These calculated values have been blurred a little, so none is exact.

The entry for the C$_{O}$–C$_{Al}$ pair in α-Al$_{2}$O$_{3}$ (remark: C_Al–C_O(+5) may not be converged; the host may rearrange around C_Al–C_O(+5); C_O(+4) may not be converged; a level of C_Al–C_O may be missing) records the approximate DFT-r2SCAN binding energy of the complex (C$_{Al}$[+] + C$_{O}$[4+] → (C$_{Al}$–C$_{O}$)[5+], energy released on pairing) as about 2.5 eV.
Density functional theory with approximate DFT-HSE06 puts the interfacial segregation energy relative to bulk GaAs for interstitial O at the GaAs/Ge(001) interface (1.55 × 10¹⁴ atoms per square centimeter) (remark: a nearly equal site gives another shift) at about -0.6 eV.
The approximate HSE06 with spin–orbit coupling number for the Φ$_{Bn}$ shift of substitutional Al_Si on the film side of the a-Ti$_{0.50}$(Si,Ge)0.50/Si$_{0.5}$Ge$_{0.5}$ interface (wide sample 3, site 11, coordination: 7 Ti + 3 Si) is 0.0 eV.
Approximate r²SCAN+rVV10 with HSE06 band edges predicts the φ$_{Bp}$ for YRh$_{2}$(100)/HfO$_{2}$(010) (Pbca) (remark: this method failed a lab check: a barrier's change between two metals on one substrate) to be about 4.36 eV.
Our approximate DFT-r2SCAN estimate of the barrier to long-range migration in three dimensions for migration of the Sc$_{Al}$–V$_{Al}$ pair in Al$_{2}$O$_{3}$ (aluminum oxide) (#167, corundum, q=-3) is about 2.33 eV.
When LaCuOS(001)/DyNiSb(100) is treated with approximate r²SCAN+rVV10, the work of interfacial separation is 2.49 J m-2.
For the interfacial segregation energy relative to bulk Si$_{0.5}$Ge$_{0.5}$ for the Si$_{0.5}$Ge$_{0.5}$/Si(111) heterostructure with an interfacial Ge or Si atom replaced by As (0.65 × 10¹⁴ atoms per square centimeter) (remark: the alloy is an ordered stand-in), the approximate DFT-r2SCAN value is about 0.00 eV.
What does approximate DFT-r2SCAN give for the upper bound on the migration barrier in the (0 1 0) plane of B$_{i}$ diffusion in ordered Hf$_{0.5}$Zr$_{0.5}$O$_{2}$ (#7, ordered ferroelectric, q=+3)? about 1.7 eV.
Our approximate dielectric-dependent hybrid with spin–orbit coupling estimate of the valence band offset of β-Ga$_{2}$O$_{3}$ with respect to β-Al$_{0.25}$Ga$_{1.75}$O$_{3}$ for β-Ga2O3/β-Al0.25Ga1.75O3 on β-Al1.5In0.5O3(−201) (remark: this method failed a lab check: barrier for holes) is about 0.00 eV.
The value we adopt for the approximate DFT-r2SCAN lowest site segregation energy ΔE$_{seg}$ of Ba in Ta at 700 K is -1.88 eV.
The table lists the approximate r²SCAN (VASP, on a learned potential's structure, cutoff ev: 450, mesh ang: 32) segregation energy normalised per defect for the Cu Σ27(115) GB with S segregated to the small-volume substitutional site as -0.93 eV.
In the approximate r²SCAN+rVV10 description of La(111) on TaB(111) (CrB structure), the work of separation (WoS) is about 3.0 J m-2.
We consider a vacancy of N next to interstitial H in wurtzite AlN (P63mc) (remark: the atom fills the vacancy), for which the approximate DFT-HSE06 (2+/0) charge transition level below the CBM is about 2.9 eV.
The metastable (7+/6+) charge transition level below the CBM for the W$_{Hf}$–C$_{O}$ pair in ordered Hf$_{0.5}$Zr$_{0.5}$O$_{2}$ (#7, atomically ordered alloy) (remark: the host may rearrange around C_O–W_Hf(+6); C_O–W_Hf(+6) may not be converged), according to approximate DFT-HSE06, is about 3.8 eV.
